Surrogate-model predictions

ML-predicted DFT-HSE06 predicts that Be replacing Y complexed with the Be interstitial (Be_Y–Beᵢ) in bixbyite Y₂O₃ has a binding energy for Be_Y⁻¹ + Beᵢ⁰ -> (Be_Y–Beᵢ)⁻¹ (positive if bound) of 1.03 eV. ML-estimated DFT-HSE06 gives Lu replacing Hf complexed with interstitial O (Lu_Hf–Oᵢ) in monoclinic HfO₂ in P2₁/c, #14 a binding energy for neutral defects (positive if bound) of 1.04 eV. surrogate DFT-HSE06 predicts that the C interstitial complexed with the Na interstitial (Cᵢ–Naᵢ) in rutile GeO₂ in P4₂/mnm, #136 has a binding energy for Cᵢ⁺¹ + Naᵢ⁺¹ -> (Cᵢ–Naᵢ)⁺² (positive if bound) of 0.03 eV. ML-DFT-HSE06 gives Al replacing Ge complexed with the O interstitial (Al_Ge–Oᵢ) in zinc blende SiGe (compositionally ordered alloy) a binding energy for neutral defects (positive if bound) of 0.54 eV. ML-estimated DFT-HSE06 predicts that Re replacing Si complexed with the F interstitial (Re_Si–Fᵢ) in alpha-quartz SiO₂ in P3₂21, #154 has a binding energy for Re_Si⁺¹ + Fᵢ⁻¹ -> (Re_Si–Fᵢ)⁰ (positive if bound) of 1.92 eV. ML-DFT-HSE06 predicts that B replacing Si complexed with the Fe interstitial (B_Si–Feᵢ) in 4H-SiC has a binding energy for neutral defects (positive if bound) of 3.26 eV. ML-predicted DFT-HSE06 predicts that N replacing O complexed with the vanadium interstitial in rutile SnO₂ has a binding energy for neutral defects (positive if bound) of 1.57 eV. ML-estimated DFT-HSE06 predicts that W replacing Al complexed with the Cl interstitial (W_Al–Clᵢ) in theta-Al₂O₃ in C2/m, #12 has a binding energy for EF at the CBM (positive if bound) of 0.55 eV. surrogate DFT-HSE06 predicts that Fe replacing Ga complexed with Te replacing N (Fe_Ga–Te_N) in wurtzite GaN has a binding energy for Fe_Ga⁻¹ + Te_N⁺¹ -> (Fe_Ga–Te_N)⁰ (positive if bound) of 1.11 eV. estimated DFT-HSE06 gives Sr replacing Hf complexed with a Si vacancy (Sr_Hf–V_Si) in HfSiO₄ in I4₁/amd, #141 a binding energy for neutral defects (positive if bound) of 2.09 eV. surrogate DFT-HSE06 predicts that B on N's site next to F on N's site in BN in F-43m has a binding energy for B_N⁰ + F_N⁺² -> (B_N–F_N)⁺² (positive if bound) of 0.38 eV. estimated DFT-HSE06 gives Al replacing Ga complexed with B replacing Ga (Al_Ga–B_Ga) in monoclinic Ga₂O₃ a binding energy for Al_Ga⁰ + B_Ga⁰ -> (Al_Ga–B_Ga)⁰ (positive if bound) of 0.01 eV. ML-DFT-HSE06 gives Ti replacing Mo complexed with Y replacing Mo (Ti_Mo–Y_Mo) in molybdenite (MoS₂) in P6₃/mmc, #194 a binding energy for neutral defects (positive if bound) of 0.39 eV. surrogate DFT-HSE06 gives Se on C's site next to interstitial vanadium (V, which isn't a vacancy) in C in Fd-3m a binding energy for Se_C⁰ + vanadiumᵢ⁻¹ -> (Se_C–vanadiumᵢ)⁻¹ (positive if bound) of 2.76 eV. surrogate DFT-HSE06 gives Te replacing N complexed with the Be interstitial (Te_N–Beᵢ) in w-AlN a binding energy for Te_N⁺¹ + Beᵢ⁺² -> (Te_N–Beᵢ)⁺³ (positive if bound) of -0.8 eV. ML-estimated DFT-HSE06 gives S on Si's site next to interstitial Ni in diamond cubic Si in Fd-3m a binding energy for S_Si⁰ + Niᵢ⁰ -> (S_Si–Niᵢ)⁰ (positive if bound) of 0.43 eV. ML-estimated DFT-HSE06 predicts that As replacing Ti complexed with the vanadium interstitial in anatase TiO₂ has a binding energy for As_Ti⁻¹ + vanadiumᵢ⁺¹ -> (As_Ti–vanadiumᵢ)⁰ (positive if bound) of 0.74 eV. ML-estimated DFT-HSE06 predicts that Ba replacing Ga complexed with Ge replacing Ga (Ba_Ga–Ge_Ga) in ZB GaAs has a binding energy for Ba_Ga⁰ + Ge_Ga⁺¹ -> (Ba_Ga–Ge_Ga)⁺¹ (positive if bound) of 0.22 eV. surrogate DFT-HSE06 gives F on O's site next to interstitial O in monoclinic ZrO2 in P21/c a binding energy for EF at midgap (positive if bound) of 1.12 eV. ML-estimated DFT-HSE06 predicts that Zr replacing La complexed with an O vacancy (Zr_La–V_O) in rhombohedral perovskite LaAlO₃ has a binding energy for Zr_La⁰ + V_O⁰ -> (Zr_La–V_O)⁰ (positive if bound) of 0.19 eV. ML-estimated DFT-HSE06 gives Cd replacing Sr complexed with the H interstitial (Cd_Sr–Hᵢ) in antiferrodistortive SrTiO₃ a binding energy for neutral defects (positive if bound) of 0.18 eV. ML-estimated DFT-HSE06 gives F replacing O complexed with Zr replacing La (F_O–Zr_La) in A-La₂O₃ a binding energy for F_O⁺¹ + Zr_La⁻¹ -> (F_O–Zr_La)⁰ (positive if bound) of 0.35 eV. ML-estimated DFT-HSE06 gives S replacing O complexed with Y replacing Sc (S_O–Y_Sc) in bixbyite Sc₂O₃ a binding energy for S_O⁰ + Y_Sc⁰ -> (S_O–Y_Sc)⁰ (positive if bound) of 0.12 eV. ML-DFT-HSE06 predicts that Ti on Si's site next to a vacancy of O in Si2N2O in Cmc21 has a binding energy for EF at the CBM (positive if bound) of 0.26 eV. surrogate DFT-HSE06 gives Ge replacing Zr complexed with Sc replacing Zr (Ge_Zr–Sc_Zr) in HfZrO₄ in Pc, #7 (compositionally ordered alloy) a binding energy for neutral defects (positive if bound) of 0.33 eV. ML-predicted DFT-HSE06 predicts that In on Zn's site next to interstitial F in wurtzite ZnO in P63mc has a binding energy for EF at midgap (positive if bound) of 0.72 eV. estimated DFT-HSE06 predicts that F replacing O complexed with N replacing O (F_O–N_O) in wurtzite BeO has a binding energy for F_O⁻³ + N_O⁻¹ -> (F_O–N_O)⁻⁴ (positive if bound) of -1.3 eV. ML-estimated DFT-HSE06 gives Fe replacing Ga complexed with Se replacing P (Fe_Ga–Se_P) in zinc blende GaP in F4̄3m, #216 a binding energy for EF at midgap (positive if bound) of 0.71 eV. ML-predicted DFT-HSE06 predicts that Se replacing S complexed with a S vacancy (Se_S–V_S) in 2H-WS₂ has a binding energy for Se_S⁰ + V_S⁻¹ -> (Se_S–V_S)⁻¹ (positive if bound) of 0.06 eV. ML-estimated DFT-HSE06 predicts that interstitial Cl next to interstitial Li in 2H-WSe2 in P63/mmc has a binding energy for Clᵢ⁺¹ + Liᵢ⁺¹ -> (Clᵢ–Liᵢ)⁺² (positive if bound) of -0.13 eV. ML-estimated DFT-HSE06 predicts that In replacing Zn complexed with Ti replacing Zn (In_Zn–Ti_Zn) in cubic ZnSe has a binding energy for neutral defects (positive if bound) of 0.13 eV. surrogate DFT-HSE06 predicts that the Co interstitial complexed with the Li interstitial (Coᵢ–Liᵢ) in Ge-I has a binding energy for Coᵢ⁺¹ + Liᵢ⁺¹ -> (Coᵢ–Liᵢ)⁺² (positive if bound) of -0.18 eV.